Estimates, from a fitted model

For each compound: ML-estimated Debye temperature θ_D [K]; ML-estimated thermal conductivity [W m⁻¹ K⁻¹]; ML-estimated formation enthalpy [eV/atom]
BaCuAsF (P4/nmm) = 264 1.80 -1.91
B2 Fe2 Y1 = 515 27.3 -0.43
SrCu2P0.05As1.95 = 267 14.3 -0.60
NaNi2Se3 = 213 2.30 -0.56
Tl6Cl3O2 = 114 0.53 -0.89
Ag2 Eu1 Tm1 = 163 21.2 -0.32
Ga20 Nb4 Te1 = 278 10.6 -0.25
Co1 Mg1 Sn1 = 333 22.4 -0.17
Fe5 O14 Pb2 Pr1 Sm2 = 402 2.68 -2.32
Pr1 S1 Sb1 (P4/nmm, #129) = 263 12.1 -1.67
P0.98As0.02 = 302 16.9 -0.02
Nb20.3Mo0.1Ru5.7Ge3.9 = 408 13.5 -0.34
Ta0.49Zr0.51 = 164 17.8 -0.04
Al4 Au1 Ge2 Sm1 = 330 15.8 -0.52
Ba1 Co2 In9 = 207 27.4 -0.19
Ge1 Ni1 V4 = 486 7.6 -0.32